amorphous Ni34Al31La23Hf12 oxide was studied in ML-r2SCAN+rVV10 (remark: a learned potential made the glass), where its density ρ equals 5.72 g/cc.

melt-quenched amorphous Pb0.48Zr0.28Al0.24O1.4 was studied in ML-r2SCAN+rVV10 (remark: a learned potential made the glass), where its density ρ equals 6.50 g/cc.

Within ML-r2SCAN+rVV10, melt-quenched amorphous Ge4S37Sb17Se42 (remark: a learned potential made the glass) is found to have a density ρ of 3.94 g/cc.

Within ML-r2SCAN+rVV10, melt-quenched amorphous Hf0.68La0.18Si0.14O1.91 (remark: a learned potential made the glass) is found to have a density ρ of 7.87 g/cc.

amorphous Ti83Ni9Ta8 oxide was studied in ML-r2SCAN+rVV10 (remark: a learned potential made the glass), where its density ρ equals 4.48 g/cc.

amorphous Sn70In21Zn9 oxide was studied in ML-r2SCAN+rVV10 (remark: a learned potential made the glass), where its density ρ equals 6.60 g/cc.

melt-quenched amorphous Ge29Sb32Se39 was studied in ML-r2SCAN+rVV10 (remark: a learned potential made the glass), where its density ρ equals 5.25 g/cc.

melt-quenched amorphous Sc0.83Si0.17O1.585 was studied in ML-r2SCAN+rVV10 (remark: a learned potential made the glass), where its density ρ equals 3.59 g/cc.

Within ML-r2SCAN, melt-quenched amorphous Ni58Si42 (remark: a learned potential made the glass) is found to have a density ρ of 6.69 g/cc.

melt-quenched amorphous Ge0.7B0.2Mg0.1OxNy (N/(N+O) = 0.23) was studied in ML-r2SCAN+rVV10 (remark: a learned potential made the glass), where its density ρ equals 3.86 g/cc.

Within ML-r2SCAN, a-B26Fe69P5 (remark: a learned potential made the glass) is found to have a density ρ of 7.07 g/cc.

amorphous Al62P23Ge15 oxide was studied in ML-r2SCAN+rVV10 (remark: a learned potential made the glass), where its density ρ equals 3.13 g/cc.

melt-quenched amorphous Zr0.78Nb0.11Ge0.07Te0.04O2.055 was studied in ML-r2SCAN+rVV10 (remark: a learned potential made the glass), where its density ρ equals 5.36 g/cc.

Within ML-r2SCAN, melt-quenched amorphous Hf11N32Nb41Ti16 (remark: a learned potential made the glass) is found to have a density ρ of 8.06 g/cc.

Within ML-r2SCAN+rVV10, melt-quenched amorphous As23Sb14Se63 (remark: a learned potential made the glass) is found to have a density ρ of 4.72 g/cc.

Within ML-r2SCAN+rVV10, amorphous Si87B13 oxynitride with 27% N (remark: a learned potential made the glass) is found to have a density ρ of 2.38 g/cc.

amorphous Ti44Hf31La25 oxide was studied in ML-r2SCAN+rVV10 (remark: a learned potential made the glass), where its density ρ equals 6.32 g/cc.

a-B12Fe84Ni4 was studied in ML-r2SCAN (remark: a learned potential made the glass), where its density ρ equals 7.52 g/cc.

Within ML-r2SCAN, amorphous Si63La37 (remark: a learned potential made the glass) is found to have a density ρ of 5.18 g/cc.

amorphous Zn68Si24As8 oxide was studied in ML-r2SCAN+rVV10 (remark: a learned potential made the glass), where its density ρ equals 4.51 g/cc.

Within ML-r2SCAN+rVV10, melt-quenched amorphous Si0.95Y0.05O1.975 (remark: a learned potential made the glass) is found to have a density ρ of 2.35 g/cc.

Within ML-r2SCAN+rVV10, melt-quenched amorphous Ge7Se79Te14 (remark: a learned potential made the glass) is found to have a density ρ of 4.48 g/cc.

melt-quenched amorphous P10Se51Te39 was studied in ML-r2SCAN+rVV10 (remark: a learned potential made the glass), where its density ρ equals 4.81 g/cc.

Within ML-r2SCAN+rVV10, melt-quenched amorphous Si0.66La0.34OxNy (N/(N+O) = 0.14) (remark: a learned potential made the glass) is found to have a density ρ of 4.08 g/cc.

amorphous B86Cu7Si7 oxide was studied in ML-r2SCAN+rVV10 (remark: a learned potential made the glass), where its density ρ equals 2.08 g/cc.

melt-quenched amorphous Y0.55Zr0.27Al0.18O1.635 was studied in ML-r2SCAN+rVV10 (remark: a learned potential made the glass), where its density ρ equals 4.97 g/cc.

melt-quenched amorphous Ga0.62Zr0.32Ti0.06O1.69 was studied in ML-r2SCAN+rVV10 (remark: a learned potential made the glass), where its density ρ equals 5.18 g/cc.

Within ML-r2SCAN+rVV10, melt-quenched amorphous Ge53Sb21Se12Te14 (remark: a learned potential made the glass) is found to have a density ρ of 5.45 g/cc.

Within ML-r2SCAN, amorphous W44Pt15Si41 (remark: a learned potential made the glass) is found to have a density ρ of 13.61 g/cc.

Within ML-r2SCAN+rVV10, amorphous Ta66Si34 oxide (remark: a learned potential made the glass) is found to have a density ρ of 5.72 g/cc.

Within ML-r2SCAN+rVV10, melt-quenched amorphous Hf0.63Te0.25Y0.12O1.94 (remark: a learned potential made the glass) is found to have a density ρ of 7.72 g/cc.

melt-quenched amorphous Hf0.65Al0.25Sr0.1O1.775 was studied in ML-r2SCAN+rVV10 (remark: a learned potential made the glass), where its density ρ equals 7.66 g/cc.